Rough figures, taken from calculations and perturbed at random.

For ZrSe3 on HfS2, the approximate r2SCAN+rVV10 with HSE06 band edges conduction-band offset (ZrSe3 minus HfS2) is about 0.2 eV.
Property: conduction-band offset (MoSTe minus WS2); system: MoSTe on WS2; approximate r2SCAN+rVV10 with HSE06 band edges value: about 0.56 eV.
The approximate r2SCAN+rVV10 with HSE06 band edges functional places the conduction-band offset (MoSe2 minus BiClTe) for the 2D heterostructure MoSe2/BiClTe at about 0.1 eV.
With the approximate r2SCAN+rVV10 with HSE06 band edges functional, the conduction-band offset (PtS2 minus HfSeS) for the 2D heterostructure PtS2/HfSeS works out to 0.66 eV.
For the 2D heterostructure phosphorene/MgPSe3, the conduction-band offset (phosphorene minus MgPSe3) expected from approximate r2SCAN+rVV10 with HSE06 band edges is about -0.40 eV.
According to approximate r2SCAN+rVV10 with HSE06 band edges, the conduction-band offset (PbFI minus MoTe2) for the 2D heterostructure PbFI/MoTe2 equals -0.28 eV.
In this work, the conduction-band offset (CdBr2 minus PbI2) for the 2D heterostructure CdBr2/PbI2 at the approximate r2SCAN+rVV10 with HSE06 band edges level is about 0.61 eV.
The approximate r2SCAN+rVV10 with HSE06 band edges functional places the conduction-band offset (GeS minus GaSe) for the 2D heterostructure GeS/GaSe at about 0.3 eV.
Going by approximate r2SCAN+rVV10 with HSE06 band edges, the conduction-band offset (Mo0.25W0.75Te2 minus PtS2) for the 2D heterostructure Mo0.25W0.75Te2/PtS2 should be 0.47 eV.
The approximate r2SCAN+rVV10 with HSE06 band edges data give the conduction-band offset (PtSeS minus PdSe2) for the 2D heterostructure PtSeS/PdSe2 as about -0.8 eV.
Note that the approximate r2SCAN+rVV10 with HSE06 band edges conduction-band offset (BiOCl minus WTe2) for the 2D heterostructure BiOCl/WTe2 (remark: unreliable, as it has next to no gap) is about -1.09 eV.
The entry for the 2D heterostructure Mo0.25W0.75Te2/MoTe2 records the approximate r2SCAN+rVV10 with HSE06 band edges conduction-band offset (Mo0.25W0.75Te2 minus MoTe2) as about 0.1 eV.
As for the 2D heterostructure HfSe2/Mo0.5W0.5Te2, the conduction-band offset (HfSe2 minus Mo0.5W0.5Te2) with approximate r2SCAN+rVV10 with HSE06 band edges comes out at about -0.90 eV.
The approximate r2SCAN+rVV10 with HSE06 band edges conduction-band offset (WSTe minus WSe2) for WSTe on WSe2 is 0.48 eV.
When the 2D heterostructure BN/WTeSe is treated with approximate r2SCAN+rVV10 with HSE06 band edges, the conduction-band offset (BN minus WTeSe) is 2.84 eV.
Result for the 2D heterostructure Mo0.75W0.25Te2/WTeS, approximate r2SCAN+rVV10 with HSE06 band edges level, conduction-band offset (Mo0.75W0.25Te2 minus WTeS): 0.9 eV.
For the 2D heterostructure ZrNBr/MoSe2, approximate r2SCAN+rVV10 with HSE06 band edges gives the conduction-band offset (ZrNBr minus MoSe2) as -0.68 eV.
